ML-r²SCAN+rVV10 predicts that the Ca$_3$Ti$_2$O$_7$(100)/CaGa$_4$O$_7$(100) interface (remark: this method failed a lab check) has a separation work of 2.12 J/m^2.
ML-r²SCAN+rVV10 predicts that P41212 TeO2(101) on F-43m Li2AgSb(110) (remark: this method failed a lab check) has a separation work of 1.04 J/m^2.